Neural-network predictions for possibly hypothetical materials (not calculations):

compound	functional	remark	electron barrier from the first layer into the second [eV]
Zn0.6875Cd0.3125Se/In0.0625Al0.625Ga0.3125As on Si0.78125Ge0.21875(110)	ML-HSE06 + spin-orbit coupling	this method failed a lab check	0.3